Properties predicted by machine learning for materials that may not exist.

Calculations on melt-quenched amorphous As₀.₁₃Sb₀.₅₂Te₀.₂₁S₀.₁₄ with ML-r2SCAN+rVV10 (remark: a learned potential made the glass) yield a Young's modulus of 26.1 GPa.
With ML-r2SCAN+rVV10, we obtain for melt-quenched amorphous Nb₀.₉Al₀.₀₅N₀.₀₅ (density 2.609 g/cm³) (remark: a learned potential made the glass) a Young's modulus of 149 GPa.